ML-r²SCAN+rVV10 gives a-Ge21Sb34Se45 (at.%) (remark: a learned potential made the glass) a formation energy E_f of -0.09 eV/atom.
ML-r²SCAN+rVV10 predicts that a-Nb0.73Mg0.27O1.42N0.45 (remark: a learned potential made the glass) has a formation energy E_f of -2.49 eV/atom.
ML-r²SCAN+rVV10 gives amorphous As14S56Se30 (remark: a learned potential made the glass) a formation energy E_f of 0.07 eV/atom.
ML-r²SCAN+rVV10 gives amorphous C77P19Si4 at 2.945 g/cm³ (remark: a learned potential made the glass) a formation energy E_f of 0.52 eV/atom.
ML-r²SCAN+rVV10 predicts that a-ZrO2–Nb2O5–PbO–Ta2O5 (41.6 mol% ZrO2, 15.6 mol% Nb2O5, 28.6 mol% PbO, 14.3 mol% Ta2O5) (remark: a learned potential made the glass) has a formation energy E_f of -2.95 eV/atom.
ML-r²SCAN+rVV10 predicts that a-Ti29Pb25Se46 (at.%) (remark: a learned potential made the glass) has a formation energy E_f of -0.75 eV/atom.
ML-r²SCAN+rVV10 predicts that a-Sb31N4H65 (at.%, 2.091 g/cc) (remark: a learned potential made the glass) has a formation energy E_f of 0.02 eV/atom.
ML-r²SCAN+rVV10 gives a-Nb2O5–Y2O3–SrO (59.6 mol% Nb2O5, 23.9 mol% Y2O3, 16.5 mol% SrO) (remark: a learned potential made the glass) a formation energy E_f of -3.18 eV/atom.
ML-r²SCAN+rVV10 predicts that amorphous Nb41Si32Zr27 oxide (remark: a learned potential made the glass) has a formation energy E_f of -3.07 eV/atom.
ML-r²SCAN+rVV10 gives amorphous Sr68Au32 oxynitride with 11% N (remark: a learned potential made the glass) a formation energy E_f of -2.15 eV/atom.
ML-r²SCAN+rVV10 predicts that a-In14Si36As16Te34 (at.%) (remark: a learned potential made the glass) has a formation energy E_f of -0.01 eV/atom.
ML-r²SCAN predicts that Fe55Co6Si25P14 metallic glass (at.%) (remark: a learned potential made the glass) has a formation energy E_f of -0.13 eV/atom.
ML-r²SCAN gives amorphous Co67B16Ta11P6 (remark: a learned potential made the glass) a formation energy E_f of -0.07 eV/atom.
ML-r²SCAN+rVV10 predicts that amorphous La62Bi38 oxide (remark: a learned potential made the glass) has a formation energy E_f of -2.77 eV/atom.
ML-r²SCAN gives a-Co38Si6B56 (at.%) (remark: a learned potential made the glass) a formation energy E_f of -0.03 eV/atom.
ML-r²SCAN+rVV10 predicts that a-GeO2–Nb2O5–HfO2 (61.3 mol% GeO2, 22.7 mol% Nb2O5, 16 mol% HfO2) (remark: a learned potential made the glass) has a formation energy E_f of -2.40 eV/atom.
ML-r²SCAN+rVV10 gives a-HfO2–Ta2O5–SiO2 (94.9 mol% HfO2, 2 mol% Ta2O5, 3.1 mol% SiO2) (remark: a learned potential made the glass) a formation energy E_f of -3.68 eV/atom.
ML-r²SCAN+rVV10 predicts that a-In2O3–SnO2–SiO2 (36.1 mol% In2O3, 53.1 mol% SnO2, 10.9 mol% SiO2) (remark: a learned potential made the glass) has a formation energy E_f of -1.87 eV/atom.
ML-r²SCAN+rVV10 predicts that a-Ga27Se22S51 (at.%) (remark: a learned potential made the glass) has a formation energy E_f of -0.37 eV/atom.
ML-r²SCAN+rVV10 gives amorphous Al80Si13Hf7 oxide (remark: a learned potential made the glass) a formation energy E_f of -3.23 eV/atom.
ML-r²SCAN+rVV10 gives a-SiO2-TiO2 (molar ratio 86:14) (remark: a learned potential made the glass) a formation energy E_f of -3.01 eV/atom.
ML-r²SCAN+rVV10 predicts that a-In27As50S23 (at.%) (remark: a learned potential made the glass) has a formation energy E_f of -0.24 eV/atom.
ML-r²SCAN+rVV10 gives a-La2O3–TiO2–ZrO2 (41.8 mol% La2O3, 44 mol% TiO2, 14.2 mol% ZrO2) (remark: a learned potential made the glass) a formation energy E_f of -3.66 eV/atom.
ML-r²SCAN+rVV10 predicts that a-Ge60Sb5Se25S10 (at.%) (remark: a learned potential made the glass) has a formation energy E_f of -0.02 eV/atom.
ML-r²SCAN+rVV10 gives a-SiO2–BaO–La2O3 (63.1 mol% SiO2, 29.9 mol% BaO, 7 mol% La2O3) (remark: a learned potential made the glass) a formation energy E_f of -3.23 eV/atom.
ML-r²SCAN+rVV10 predicts that melt-quenched amorphous silicon lanthanum titanium oxynitride (La/(Si+La+Ti) = 0.29, Ti/(Si+La+Ti) = 0.08, N/(N+O) = 0.31) (remark: a learned potential made the glass) has a formation energy E_f of -2.64 eV/atom.
ML-r²SCAN+rVV10 predicts that amorphous Bi56Si44 oxide (remark: a learned potential made the glass) has a formation energy E_f of -2.12 eV/atom.
ML-r²SCAN+rVV10 predicts that amorphous Ge20Te48Se32 (remark: a learned potential made the glass) has a formation energy E_f of -0.03 eV/atom.
ML-r²SCAN+rVV10 gives a-As48Te9S43 (at.%) (remark: a learned potential made the glass) a formation energy E_f of -0.01 eV/atom.
ML-r²SCAN+rVV10 predicts that amorphous Sn35Ir35Ca30 oxide (remark: a learned potential made the glass) has a formation energy E_f of -2.03 eV/atom.
ML-r²SCAN+rVV10 predicts that a-WO3–In2O3–GeO2 (67.9 mol% WO3, 19 mol% In2O3, 13.1 mol% GeO2) (remark: a learned potential made the glass) has a formation energy E_f of -2.10 eV/atom.
ML-r²SCAN+rVV10 predicts that a-Mo44Te37S19 (at.%) (remark: a learned potential made the glass) has a formation energy E_f of -0.22 eV/atom.